Properties predicted by machine learning for materials that may not exist.

When a Sn(Ga) center in MgGa2O4 (magnesium gallate) (space group Imma, No. 74) (growth conditions most conducive to defect formation) is calculated with ML-r²SCAN with HSE06 band edges (remark: further charges may be stable), the defect formation energy with E_F halfway between the VBM and CBM is -0.54 eV.
We ran ML-r²SCAN with HSE06's shift on amorphous Hf0.84Mg0.09Al0.07O1.88 (remark: a learned potential made the glass; this method failed a lab check) and found that its estimated Tauc gap is 5.54 eV.
We ran ML-HSE06+SOC on the junction between In0.375Al0.375Ga0.25As and Zn0.3125Mg0.6875Se on Ge(110) (remark: this method failed a lab check) and found that its valence-band edge of In0.375Al0.375Ga0.25As above that of Zn0.3125Mg0.6875Se is 1.50 eV.
We ran ML-r2SCAN on amorphous silicon aluminum yttrium oxynitride (Al/(Si+Al+Y) = 0.3, Y/(Si+Al+Y) = 0.05, N/(N+O) = 0.4) (remark: a learned potential made the glass) and found that its formation energy is -2.19 eV/atom.
We ran ML-r²SCAN+rVV10 on Cu3AsP (space group P42/nmc, No. 137) and found that its estimated electronic band gap is 0.00 eV.
We ran ML-r²SCAN with HSE06 band edges on a Pd(i) center in AsMo2SbO9 (space group C2/c, No. 15) (remark: further charges may be stable) and found that its acceptor ionization energy (0/−) is 2.87 eV.
We ran ML-r²SCAN+rVV10 with HSE06 band edges on AgCl(100) [Fm-3m] contacted by WC(10-10) [P-6m2] (remark: this method failed a lab check) and found that its Schottky barrier Φ_n is 1.77 eV.
We ran ML-r²SCAN+rVV10 on a neutral V(Se) center in Zr2HfSe6 (space group P-31m, No. 162) (Se-rich conditions) and found that its defect formation enthalpy ΔH_f is 3.53 eV.
We ran ML-r²SCAN with hybrid band edges on 4H-SiC covered by a-Ti0.6Sc0.4O1.31N0.33 (remark: a learned potential made the glass; this method failed a lab check) and found that its conduction-band edge of Ti0.6Sc0.4O1.31N0.33 above that of 4H-SiC is -0.64 eV.
When Sn3MgBa4O12 (space group Im-3m, No. 229) is calculated with ML-r2SCAN, the G-modulus is 72 GPa.
When Fe3Pr5 (space group P4/ncc, No. 130) is calculated with ML-r2SCAN, the incompressibility is 40.4 GPa.
When a film of GaAs(110) [F-43m] on Ta3N5(110) [Cmcm] is calculated with ML-r²SCAN+rVV10 with HSE06 band edges, the valence-band edge of GaAs above that of Ta3N5 is 1.50 eV.
When Si4IrCSe3N4O3 (space group P1, No. 1) is calculated with ML-r²SCAN+rVV10, the average electron effective mass is 5.4 m0.
When W3TiRb2O12 (space group R-3m, No. 166) is calculated with ML-HSE06, the estimated electronic band gap is 3.74 eV.
We ran ML-r2SCAN on NaTl(BH4)2 (space group R-3m) and found that its hole mass is 1.11 m0.
When Ca3Zr24Zn2C7 (space group Cm) is calculated with ML-r2SCAN, the G-modulus is 45.9 GPa.
We ran ML-r2SCAN on amorphous SiO2/HfO2 with an oxide layer of 50% La and 50% Pm (remark: a learned potential made the glass; this method failed a lab check; the HfO2 is largely crystalline) and found that its ΔV_T is -0.608 V.
We ran ML-r²SCAN with HSE06's shift on amorphous Ca54Bi20Ta18Pb8 oxide (remark: a learned potential made the glass; this method failed a lab check) and found that its estimated Tauc gap is 3.71 eV.
We ran ML-HSEsol on In16Ag16PSe15S15I (space group P1, No. 1) and found that its estimated electronic band gap is 1.24 eV.
We ran ML-r²SCAN+rVV10 with HSE06 band edges on a film of SiC(100) [F-43m] on Ca4As2O(001) [I4/mmm] and found that its valence-band edge of SiC above that of Ca4As2O is -0.40 eV.
When CaLa3ZnGe3W8 (space group Cm, No. 8) is calculated with ML-r2SCAN, the estimated electronic band gap is 0.00 eV.
We ran ML-HSE06 on Rb2NaVO4 (space group P21/m) and found that its optical permittivity ε_opt is 2.66.
When In2Ga2CaBa (space group I4mm, No. 107) is calculated with ML-r2SCAN, the G-modulus is 26.4 GPa.
When NbNi3 on CdTe(001) is calculated with ML-r2SCAN, the specific interfacial energy is 1.08 J m⁻².